Estimated by a model fitted to DFT

ML-predicted HSE06 predicts that a complex of Ca in place of one W atom and a vacancy on the W site in bulk 2H-WS2 has a binding energy (positive if they attract) (between neutral defects) of 2.49 eV. ML-HSE06 gives the first-neighbour pair formed by Mo on the Ti sublattice and one Ga atom in place of a host Ti atom in anatase TiO2 (remark: shallow levels aren't counted) a +3/+2 thermodynamic level (from VBM) of 0.46 eV. ML-estimated r2SCAN predicts that migration of interstitial Ar in ZnO (space group P63mc) (wurtzite, charge 0) has a migration barrier of 0.68 eV. surrogate r2SCAN gives vacancy-assisted In on C sites (with V_C) in the -2 charge state in SiC (space group P63mc) (4H) a hopping barrier for long-range diffusion of 5.24 eV.